Surrogate-model predictions

ML-HSE06 gives Ca on Zr's site next to Mg on Zr's site in monoclinic ZrO2 (P21/c) a complex binding energy ((Ca(Zr)-Mg(Zr))²⁻ from Ca(Zr)²⁻ + Mg(Zr)⁰, positive if bound) of 0.81 eV.

ML-predicted HSE06 predicts that a complex of a substitutional Te atom and a Co interstitial (Te(Si)–Co(i)) in c-elemental silicon has a complex binding energy (neutral pair from neutral constituents, positive if bound) of 0.45 eV.

surrogate HSE06 predicts that a complex of Be incorporated on the Hf sublattice and Si incorporated on the Hf sublattice (Be(Hf)–Si(Hf)) in monoclinic hafnium(IV) oxide has a complex binding energy (E_F at the CBM, positive if bound) of -0.08 eV.